A machine-learned model estimated all of the following values to approximate the stated functional; they are not calculations or measurements. Some random noise has been added.

This section concerns the Ga–vacancy pair (V_C–Ga_C) in carbon (Fd-3m, no. 227), whose binding energy (positive if they attract) (between neutral defects) in ML-hybrid DFT (HSE06) is 5.9 eV.
Within ML-hybrid DFT (HSE06), the interstitial binding energy (relative to the existing neutral cluster and a distant neutral interstitial, positive if bound) for the defect in diamond cubic Si (Fd-3m) made by adding an extra W atom between lattice sites to a vacancy decorated with two Te on adjacent substitutional sites comes to 2.0 eV.
If you need the overall cluster binding energy (all species neutral, positive when more stable than the fully separated parts) for a cluster of three Se and one S substituted next to a vacancy in Si-I, ML-hybrid DFT (HSE06) gives about 10.7 eV.
Using ML-hybrid DFT (HSE06), we find that the E_bind (positive means attraction) for neutral defects for a pair made of a substitutional Zn dopant and Au at an interstitial site in Ge is 1.3 eV.
Density functional theory with ML-hybrid DFT (HSE06) puts the interstitial binding energy (relative to the existing neutral cluster and a distant neutral interstitial, positive if bound) for interstitial Pd bound to a single In2V defect in Si at about 2.8 eV.
Density functional theory with ML-hybrid DFT (HSE06) puts the incremental binding energy (separate cluster and interstitial minus the combined complex, all neutral) for the defect in diamond-cubic Ge (Fd-3m, cubic) made by adding an interstitial Cl atom to a complex of one vacancy and two Ga on adjoining lattice sites at 4.0 eV.
According to ML-hybrid DFT (HSE06), the binding energy for a defect pair in monolayer MoSe₂ with one Cr atom adsorbed on the sheet next to one Cr atom in place of a host Mo atom (remark: all defects neutral) equals 1.99 eV.
For reference, the ML-DFT (r2SCAN) segregation energy (energy change on moving the dopant from inside the semiconductor to its most stable interface site) for the Bi_Si substitutional defect at the junction of a-Ga₀.₇La₀.₃O₁.₅ and Si(001) (remark: an idealized interface; a learned potential made the glass) is -0.5 eV.
With ML-r2SCAN+rVV10, the relaxed work of separation (impurity left on the energetically preferred surface) for the TiN(001)/tungsten carbide-structured TaN(101̄0) interface after the addition of 14.2 N atoms per square nanometre (remark: this method has passed no lab check, and failed one on pairs that react) is about 0.4 J/m2.
Our ML-r2SCAN+rVV10 estimate of the interfacial work of separation (both surfaces relaxed, impurity retained by the one that binds it more strongly) for Pb(111) deposited over an amount of S equivalent to 1.10 ML on NaCl(110) (remark: this method failed a lab check: a work of adhesion's change between two substrates) is 0.20 J/m2.
Here the work of separation after relaxation for the interface between Co(0001) and Ta-terminated tungsten carbide-structured TaN(101̄1) containing 12.7 atoms of H per square nanometre (remark: this method has passed no lab check, and failed one on pairs that react) is given by ML-r2SCAN+rVV10 as 2.97 J/m2.
With ML-hybrid DFT (HSE06), the stepwise interstitial binding energy for one Zn atom in an interstitial position trapped by a vacancy with three Te on neighbouring lattice sites in germanium (remark: all defects neutral) is 2.3 eV.
For the niobium–cobalt complex (Nb_{i}–Co_{i}) in molybdenite (moly disulfide) (#194), the ML-hybrid DFT (HSE06) binding energy (> 0 is attractive) for neutral pair from neutral constituents is 0.89 eV.
Turning to Ti-terminated PbTiO₃(100) coated with Ru(0001), with H at 3.1 atoms per nm² at the boundary (remark: this method failed a lab check: a work of adhesion's change between two substrates), the ML-r2SCAN+rVV10 relaxed separation work amounts to about 1.6 J/m2.
